Values estimated by a neural network for materials that may not exist:

ML-r²SCAN+rVV10 run on InBaSbO₁₄ (Pnc2) finished: formation energy per atom = -0.9 eV per atom
ML-DFT-r2SCAN run on Ir2Pt6Ga (P-3m1) finished: formation energy per atom = -0.1 eV per atom
ML-DFT-r2SCAN run on Co₂Nb₃Zr₆Hf₉Ge₁₆ (P2₁/c) finished: formation energy per atom = -0.8 eV per atom
ML-r²SCAN+rVV10 run on Y₂CsAsTe₂ (P3̄m1) finished: formation energy per atom = -1.7 eV per atom